Calculated results with some random noise added

approximate HSE06 run on alpha-Al2O3 (R-3c), complex of Ti at a site normally held by Al and one Mg atom in place of a host Al atom at nearest-neighbour separation finished: binding energy for Mg_Al(-1) + Ti_Al(+1) → Mg_Al–Ti_Al(0) = 0.85 eV
approximate HSE06 run on monoclinic ZrO2, N_O substitutional defect and Ga occupying one Zr site side by side finished: transition level above valence band (+2/-2) = 2.21 eV
approximate HSE06 run on monoclinic HfO2 (P21/c), Mg on the Hf site paired with a Sc_Hf substitution finished: binding energy of the neutral pair = 1.21 eV
approximate HSE06 run on silicon, single N atom replacing Si in the first coordination shell of interstitial Ni finished: binding energy of the pair in charge state +1 = 0.28 eV
approximate HSE06 run on HfZrO4 (Pc), O vacancy, an ordered alloy finished: thermodynamic charge transition level (+1/0) from the valence band = 4.04 eV